Learned estimates of DFT results for materials that may not exist

According to ML-r²SCAN+rVV10 with HSE06 band edges, NaYS₂(0001) (R3̄m)/Gd₃BiO₃(201̄) (C2/m), coincidence cell 2 (remark: 4f levels left out) has a valence band offset ΔEv (positive if lower in Gd₃BiO₃) of -3.31 eV.
At the ML-r²SCAN+rVV10 with HSE06 band edges level, CaTiO₃(010) (Pnma)/Ge(110) (Fd3̄m) shows a valence band offset ΔEv (positive if lower in Ge) of -3.47 eV.
According to ML-r²SCAN+rVV10 with HSE06 band edges, Pd₃P₂S₈(0001) (P3̄m1)/GaAs(111)A (F4̄3m), coincidence cell 3 has a valence band offset ΔEv (positive if lower in GaAs) of -2.12 eV.
According to ML-r²SCAN+rVV10 with HSE06 band edges, PrNbO₄(010) (C2/c)/Ta₂O₅(100) (C2/c) (remark: 4f levels left out) has a valence band offset ΔEv (positive if lower in Ta₂O₅) of -0.21 eV.
At the ML-r²SCAN+rVV10 with HSE06 band edges level, B₆P(101̄1) (R3̄m)/BaF₂(110) (Fm3̄m) shows a valence band offset ΔEv (positive if lower in BaF₂) of 1.67 eV.
According to ML-r²SCAN+rVV10 with HSE06 band edges, LaCrO₃(110) (Pnma)/WS₂(0001) (P6₃/mmc) has a valence band offset ΔEv (positive if lower in WS₂) of -0.62 eV.
At the ML-r²SCAN+rVV10 with HSE06 band edges level, ZrO₂(101) (P4₂/nmc)/Bi₂TeO₆(111) (Cmce) shows a valence band offset ΔEv (positive if lower in Bi₂TeO₆) of -0.45 eV.
At the ML-r²SCAN+rVV10 with HSE06 band edges level, Pbam Pb3O4(100) on I-42d CaGeN2(110) shows a valence band offset ΔEv (positive if lower in CaGeN₂) of -0.51 eV.
At the ML-r²SCAN+rVV10 with HSE06 band edges level, Imma SiB3(110) on F-43m TiCoSb(110) shows a valence band offset ΔEv (positive if lower in TiCoSb) of -0.33 eV.
At the ML-r²SCAN+rVV10 with HSE06 band edges level, Li₂CN₂(101) (I4/mmm)/SrZrO₃(010) (Pnma), coincidence cell 2 shows a valence band offset ΔEv (positive if lower in SrZrO₃) of 0.92 eV.
According to ML-r²SCAN+rVV10 with HSE06 band edges, C(110) (Fd3̄m)/Zn₂SnO₄(100) (Imma) [spinel (110)], coincidence cell 2 has a valence band offset ΔEv (positive if lower in Zn₂SnO₄) of 0.89 eV.
According to ML-r²SCAN+rVV10 with HSE06 band edges, LaRhO₃(001) (Pnma)/RuAs₂(010) (Pnnm) has a valence band offset ΔEv (positive if lower in RuAs₂) of -0.43 eV.
At the ML-r²SCAN+rVV10 with HSE06 band edges level, Pm-3m PbTiO3(100) on Fm-3m GeTe(111) shows a valence band offset ΔEv (positive if lower in GeTe) of -2.41 eV.
According to ML-r²SCAN+rVV10 with HSE06 band edges, CaTiO₃(100) (Pnma)/WSe₂(0001) (P6₃/mmc) has a valence band offset ΔEv (positive if lower in WSe₂) of -2.46 eV.
According to ML-r²SCAN+rVV10 with HSE06 band edges, K₂Se(111) (Fm3̄m)/Si₃Ge(110) (P4̄m2) [diamond structure (100)] has a valence band offset ΔEv (positive if lower in Si₃Ge) of -1.44 eV.
At the ML-r²SCAN+rVV10 with HSE06 band edges level, GaAs(110) (F4̄3m)/Cu₂WS₄(001) (I4̄2m) shows a valence band offset ΔEv (positive if lower in Cu₂WS₄) of 1.40 eV.